Compound	Symmetry	Case	Functional	Remark	Result
bilayer TiNbSe4	-	-	ML-r2SCAN+rVV10	this method failed a lab check	interfacial work of separation 0.36 J m-2
amorphous B74H16Zr10 at 1.861 g/cm³	-	-	ML-r2SCAN+rVV10	a learned potential made the glass	elastic modulus 170 GPa
YKGe$_7$Se$_3$S$_6$O$_4$	P$\bar{1}$	-	ML-DFT-r2SCAN	-	shear modulus of elasticity 13 GPa
Si4TeSe7	P2	(100) surface	ML-DFT-r2SCAN	-	ionization energy 5.7 eV